{"formula": "Ti2CCl2/single-layer WS2 contact", "xc": "ML-r²SCAN+rVV10", "ideal work of separation (unrelaxed) [J/m²]": 0.30}
{"formula": "calcium holmium nickel germanide Ca2Ho4Ni5Ge13", "sg": "Amm2, No. 38", "case": "migration of the Ni vacancy, path: the easiest", "xc": "ML-r²SCAN on a learned potential's paths", "migration energy barrier [eV]": 1.38}
{"formula": "Ca5HfSi8", "sg": "Pm", "xc": "ML-r²SCAN", "plasma frequency ωp [eV]": 2.38}
{"formula": "Ag8Hg3Ga4WF28", "sg": "P1, No. 1", "xc": "ML-HSEsol", "estimated band gap [eV]": 0.96}
{"formula": "CoGe2(201) [Cmce]/PbO(100) [Pbcm]", "xc": "ML-r²SCAN+rVV10 with HSE06 band edges", "remark": "this method failed a lab check", "Schottky barrier height for electrons [eV]": 1.28}
{"formula": "LiNdSb2S4(100)", "sg": "Pbcn, No. 60", "xc": "ML-r²SCAN+rVV10", "remark": "4f levels left out", "ionization potential (IP) [eV]": 5.25}
{"formula": "film of La3Se4 on Ge(111)", "xc": "ML-r²SCAN with HSE06 band edges", "remark": "this method failed a lab check", "Schottky barrier height for electrons [eV]": 0.31}
{"formula": "interface of β-Al0.5Ga1.5O3 with β-AlIn0.5Ga0.5O3, (−201) orientation, at the in-plane lattice constant of β-AlGaO3", "xc": "an ML model of a dielectric-dependent hybrid + spin-orbit coupling", "remark": "this method failed a lab check", "valence-band offset (β-Al0.5Ga1.5O3 minus β-AlIn0.5Ga0.5O3) [eV]": -0.35}
{"formula": "amorphous As11Si6S67Te16", "xc": "ML-r²SCAN+D3", "remark": "a learned potential made the glass", "estimated energy gap excluding band tails [eV]": 1.65}
{"formula": "CdGa2Se4", "sg": "I-4", "xc": "ML-r²SCANh", "clamped-ion dielectric permittivity ε(∞)": 6.25}
{"formula": "strontium cadmium oxide Sr2CdO3", "sg": "C2/c, No. 15", "xc": "ML-r²SCAN", "bulk elastic modulus [GPa]": 91}
{"formula": "copper tantalum oxide Cu3Ta7O19", "sg": "P6_3/m, No. 176", "xc": "ML-r²SCAN", "clamped-ion permittivity ε∞ computed with the r2SCAN functional": 6.17}